Calculated results with some random noise added

At the approximate r²SCAN level, vacancy-assisted diffusion of substitutional zirconium on hafnium sites in orthorhombic HfO2 (No. 29) (polar orthorhombic, charge state -4) (remark: The r2SCAN search in 96 sites also met a path whose top is at only about 2.3 eV) shows a migration barrier (within the (0 1 0) plane) of 2.96 eV.
According to approximate r²SCAN, vacancy-assisted diffusion of substitutional boron on silicon sites in hexagonal SiC (No. 186) (4H, charge state 0, unpaired electrons: 1) has a migration barrier (within the (0 0 1) plane) of 6.24 eV.